Machine-learning estimates, not calculations

* diamond cubic Si, Co_Si substitution paired with Sb on the Si site: estimated HSE06 binding energy (positive if they attract) (between neutral defects) 1.03 eV
* 4H-SiC, complex of oxygen at a carbon site and interstitial cobalt: surrogate HSE06 pair binding energy (O_C(+2) + Co_i(+1) → O_C–Co_i(+3)) -1.08 eV
* polar orthorhombic HfO2, nearest-neighbour configuration of La at a site normally held by Hf and an extra N atom between lattice sites: ML-HSE06 charge-neutral pair binding energy 2.33 eV